Machine-learning estimates, not calculations

Compound  Space group  Case  Method  Remark  Result
MgO  Fm-3m  complex of aluminum substituting for magnesium and arsenic at an oxygen site  ML-predicted HSE06  shallow levels aren't counted  +6/+4 level, VBM-referenced 0.14 eV
4H-SiC  P63mc  complex of the Mn_i defect and the As_Si substitutional defect at nearest-neighbour separation  surrogate HSE06  shallow levels aren't counted  transition level above valence band (+3/+2) 0.44 eV
θ-Al2O3  -  nearest-neighbour configuration of interstitial Be and S substituting for O  ML-HSE06  shallow levels aren't counted  (+4/+2) level measured from the valence band maximum 0.36 eV
α-quartz SiO2  -  complex of the Cu interstitial and P at a site normally held by Si at nearest-neighbour separation  ML-estimated HSE06  shallow levels aren't counted  ε(+2/0) − E_V 3.85 eV
HfZrO4  Pc  nearest-neighbor pair of a Ti_Zr substitution and Te replacing an O atom, an ordered alloy  surrogate HSE06  shallow levels aren't counted  location of ε(0/-1) above the valence band edge 3.91 eV
wurtzite AlN  -  nearest-neighbor pair of Ni on the Al site and B substituting for Al  surrogate HSE06  shallow levels aren't counted  ε(-1/-2) referenced to the valence band edge 4.96 eV
monoclinic HfO2  -  complex of N replacing an O atom and a vacancy on the O site  ML-predicted HSE06  shallow levels aren't counted  +1/0 ionization level above the VBM 4.04 eV
diamond cubic Si  Fd-3m  Na substituting for Si and Pt on the Si sublattice on neighbouring sites  ML-predicted HSE06  shallow levels aren't counted  transition level above valence band (-1/-2) 1.12 eV
bixbyite In₂O₃  Ia3̄  defect pair of the vanadium interstitial and La on the In site  ML-HSE06 hybrid DFT  shallow levels aren't counted  charge-state transition level (3+/2+) referenced to the VBM 1.99 eV
monoclinic ZrO2  -  complex of Li replacing a Zr atom and a Li interstitial  estimated HSE06  shallow levels aren't counted  transition level above valence band (0/-2) 1.46 eV
wurtzite GaN  P63mc  nearest-neighbor pair of a N vacancy and Hf at a Ga site  surrogate HSE06  shallow levels aren't counted  ε(+1/0) above the valence band maximum 2.41 eV
bixbyite Y2O3  -  Li_Y-V_Y complex  ML-HSE06  shallow levels aren't counted  location of ε(0/-1) above the valence band edge 1.46 eV
zinc-blende GaAs  F-43m  complex of Nb at a Ga site and an extra, interstitial C atom  ML-HSE06  shallow levels aren't counted  (+2/+1) level measured from the valence band maximum 0.23 eV
β-Ga2O3  -  V_O-Li_i complex  estimated HSE06  shallow levels aren't counted  +3/+1 ionization level above the VBM 2.39 eV
diamond  -  1NN complex of Ag occupying one C site with Mg on the C sublattice  surrogate HSE06  shallow levels aren't counted  -2/-3 level, VBM-referenced 5.07 eV
litharge-type SnO  -  Br on the O site paired with Zn in place of one Sn atom  ML-estimated HSE06  shallow levels aren't counted  +1/0 level relative to the VBM 0.13 eV